- KZr3Zn2N (Fd-3m): ML-r²SCAN predicted band-gap energy 0.00 eV
- La-Hf-O glass (cation ratio La:Hf = 94:6): ML-r²SCAN+rVV10 (remark: a learned potential made the glass) Young's modulus 79 GPa
- LuTa2Se6 (P-1): ML-r²SCAN+U (remark: without LO-TO splitting) maximum zone-center phonon frequency (no LO-TO splitting) 259 cm-1
- NiO (P63mc), interstitial O: an ML model of the study of a defect (r²SCAN, against HSE06's band edges) (remark: further charges may be stable) defect formation energy E_f (E_F at midgap, most favorable chemical potentials) 2.42 eV
- Sc2Cr2TiO8 (C2/m): ML-r²SCAN effective mass of a hole (m*_h) 8.2 m0
- InCdPS (R3m): ML-HSE06 with spin-orbit coupling where it matters, over all directions conduction-band effective mass 0.123 m0
- Sr2Po7O16 (R-3), (11-23) surface: ML-r²SCAN IP 5.34 eV
- orthorhombic dicalcium germanide: ML-r²SCAN, quasi-harmonic to first order direction-averaged linear expansion coefficient α_L(300 K) computed with the r2SCAN functional 15.4 ×10⁻⁶ K⁻¹
- BaSi7As4P6 (I4/m): ML-r²SCAN ε_s 15.1
- Sc12Al17GaCuNi6 (Immm): ML-r²SCAN bulk modulus 105 GPa
- Ba2In2O5 (Ima2), interstitial Ba: ML-r²SCAN with HSE06 band edges (remark: further charges may be stable) (0/+) level relative to the valence band maximum 2.14 eV
- Mn2SnC(10-10) surface (P63/mmc): ML-r²SCAN workfunction 4.23 eV
- amorphous Ti0.7Sr0.3O1.7 on monolayer MoS2: ML-r²SCAN with hybrid band edges (remark: a learned potential made the glass; this method failed a lab check) conduction band offset E_c(Ti0.7Sr0.3O1.7) − E_c(MoS2) 1.95 eV
- Al-Zn-O glass (cation ratio Al:Zn = 53:47): ML-r²SCAN (remark: a learned potential made the glass) static relative permittivity 10.0
- FeRhIr2(100) surface (I-4m2): ML-RPBE H adsorption energy (RPBE) -0.46 eV
- Zr (zirconium) (P63/mmc), dilute-limit Ag incorporation: ML-r²SCAN solution energy referenced to the solute's elemental chemical potential 0.29 eV
- Rh3GaAl2(150) surface (Pmmm): ML-r²SCAN workfunction 4.77 eV
- La3DyNbZnO9 (C2/c), (11-1) surface: an ML model of the study of adsorption in HSE06+D4 (starting from r²SCAN's structures) energy of adsorption of CO from the D4-corrected HSE06 hybrid functional -1.19 eV
- ordered Mg0.5Zn1.5Ir (Cmmm): ML-r²SCAN ħω_p 4.95 eV
- tin(100)/rock salt-structured potassium chloride (110) interface: ML-r²SCAN+rVV10 with HSE06 band edges n-type barrier height 2.94 eV
- RbZr2(AsO4)3 (R-3c): ML-r²SCAN ε_s 10.9
- LaMg3Ni8 (R3m): ML-HSE predicted band-gap energy 0.00 eV
- tetragonal hafnium oxide (001)/rhombohedral Ga3PO7(11-20) heterojunction: ML-r²SCAN+rVV10 with HSE06 band edges valence band offset E_v(HfO2) − E_v(Ga3PO7) 0.02 eV
- YBi23Ge2O40 (P1), antisite Ge on the Y sublattice (GeY): ML-r²SCAN with HSE06 band edges (remark: further charges may be stable) (0/+) level relative to the valence band maximum 2.52 eV